Estimates, from a fitted model

ML-estimated band gap [eV]
CoVPr<sub>2</sub>O<sub>6</sub>: 0.50
Ni<sub>0.0475</sub>Zn<sub>0.1425</sub>Cr<sub>2.805</sub>O<sub>4</sub>: 2.90
AlPSe<sub>2</sub>S: 2.34
GaAs<sub>0.23</sub>P<sub>0.77</sub>: 2.13
NaSrF3: 10.41
SnTl<sub>2</sub>ZrHo<sub>2</sub>Se<sub>8</sub>: 1.13
CuIn<sub>2</sub>NaSe<sub>4</sub>: 1.31
Te<sub>0.9</sub>Se<sub>0.1</sub> [P3<sub>2</sub>21, No. 154]: 0.50
SrI: 1.47
BaBiP<sub>2</sub>Cl<sub>6</sub> [R-3, No. 148]: 2.69
K<sub>2</sub>VAgSe<sub>2.48</sub>S<sub>1.52</sub>: 1.55
Ta<sub>6</sub>Ca<sub>9</sub>As<sub>3</sub>N<sub>13</sub>: 1.12
Sm<sub>2</sub>OF<sub>4</sub>: 7.14
Sm<sub>2.55</sub>GaCoBi<sub>0.45</sub>S<sub>7</sub>: 1.33
TlNa<sub>2</sub>K<sub>4</sub>Sb<sub>2</sub>Br<sub>13</sub>: 2.55
Y1.9La0.1NiMnO6: 1.66
TbB<sub>3</sub>Pb<sub>4</sub>O<sub>10</sub>: 3.44
Bi1.5Sb0.5TeSe2 [R-3m]: 0.24
Li<sub>0.034</sub>Ag<sub>0.646</sub>Ga<sub>0.64</sub>Ge<sub>0.35</sub>S<sub>2</sub>: 2.79
Pd<sub>2</sub>K<sub>2</sub>O<sub>3</sub>: 1.27
Mn<sub>0.15</sub>Pb<sub>0.85</sub>S: 1.17
Sr<sub>0.7</sub>Ca<sub>0.3</sub>YAgS<sub>3</sub>: 2.66
Bi<sub>6</sub>Ag<sub>3</sub>BrSe<sub>10</sub>: 0.54
Ag2CdSiTe4: 1.43